{"compound": "Ba3TiO5", "space_group": "#130", "system": "(100)-oriented surface, from the bulk band edges", "method": "ML-DFT-HSE06", "ionisation energy [eV]": 3.38}